| formula | space group | case | theory | remark | result |
|---|---|---|---|---|---|
| rhombohedral Cs2HfTe3O12 | R-3m, rhombohedral | - | ML-r2SCAN meta-GGA | - | static k value 14.2 |
| Si0.9375Sn0.0625/Ge on GaAs(110) | - | - | ML-HSE06+SOC | this method failed a lab check | conduction-band edge of the second layer above that of the first layer 0.38 eV |
| single-layer WSe2 channel with an a-Zr0.6Dy0.4O1.54N0.17 dielectric | - | - | ML-r²SCAN with hybrid band edges | a learned potential made the glass; this method failed a lab check; 4f levels left out | conduction-band edge of the insulator above that of the semiconductor 1.95 eV |
| 3C-SiC channel with an a-Mg0.7Lu0.3O1.15 dielectric | - | - | ML-r²SCAN with hybrid band edges | a learned potential made the glass; this method failed a lab check | conduction-band edge of the insulator above that of the semiconductor 2.67 eV |
| CoAl(110) on ZnO(10−10) (wurtzite structure) | - | - | ML-r²SCAN+rVV10 | this method failed a lab check | work of separation 1.80 J m⁻² |
| triclinic Al3Zn16Ag2Au | P1, triclinic | - | ML-r2SCAN meta-GGA | - | ω_p 5.76 eV |
| monolayer ZrS3 on Mg(10-10) | - | - | ML-r²SCAN+rVV10 with HSE06 band edges | this method failed a lab check | electron injection barrier 0.05 eV |
| monoclinic Ga9Ag9Te8Se6O4 | Pm, monoclinic | neutral Ag monovacancy (VAg), Ag-rich | ML-r²SCAN+rVV10 | - | formation energy 0.26 eV |
| nepheline (KNa3Al4Si4O16) | - | - | ML-DD-RSH-CAM with spin-orbit coupling | - | predicted energy gap 9.33 eV |
| monoclinic YPd3Au9 | C2/m, monoclinic | - | ML-r2SCAN meta-GGA | - | ω_p 4.55 eV |
| orthorhombic Sc2U2Al7Zn | Cmmm, orthorhombic | (1 0 0) slab | ML-r2SCAN meta-GGA | - | WF 3.78 eV |
| SbSI | Pbca | - | ML-r2SCAN meta-GGA | - | bulk modulus B 12.9 GPa |